| Formula | Space group | Case | Method | Remark | (0/-) thermodynamic transition level above the valence band edge [eV] |
|---|---|---|---|---|---|
| Ga2O4Zn | Fd-3m, #227 | Zn_Ga | ML-HSE | further charges may be stable | 0.8 |
| CdMg2Se3 | Cc, #9 | N_Se | ML-r2SCAN+rVV10 with HSE06 band edges | further charges may be stable | 0.6 |
| In2S11Tl3 | Pbcn, #60 | C_S | ML-r2SCAN+rVV10 with HSE06 band edges | further charges may be stable | 1.2 |
| Ag3Cd2Cl19Cs12 | I4_1/amd, #141 | V_Cl | ML-HSE | further charges may be stable | 3.1 |
| BBa3O3P | P6_3/mmc, #194 | O_P | ML-DD-RSH-CAM | further charges may be stable | 2.4 |
| Ga3InS5 | P1, #1 | S_i | ML-r2SCAN+rVV10 with HSE06 band edges | further charges may be stable | 1.8 |
| Ba2SnO4 | I4/mmm | Hf on O's site | ML-r2SCAN with HSE06 band edges | further charges may be stable | 3.7 |
| CdO10Si4Sn | P3, #143 | Si_Sn | ML-HSE | further charges may be stable | 3.8 |
| CsDyS4 | P4/nbm | B on S's site | ML-HSE | further charges may be stable; 4f levels left out | 1.0 |
| AgAl3As2Se2 | P-4m2, #115 | V_Se | ML-HSE | further charges may be stable | 1.2 |
| Ga2SiSe | I-42d | As on Se's site | ML-HSE | further charges may be stable | 0.0 |
| CdCuInSe4Si | P2, #3 | N_Se | ML-r2SCAN with HSE06 band edges | further charges may be stable | 0.2 |
| ordered ZnSe0.75S0.25 | R3m, #160 | Cr_Zn | ML-HSE | further charges may be stable | 2.1 |
| CaGeO5Si | C2/c, #15 | B_Si | ML-r2SCAN with HSE06 band edges | further charges may be stable | 1.6 |
| CuGaTeSe | Cc | N on Se's site | ML-r2SCAN+rVV10 with HSE06 band edges | further charges may be stable | 0.0 |
| N4Si3 | Fd-3m, #227 | C_N | ML-HSE | further charges may be stable | 1.7 |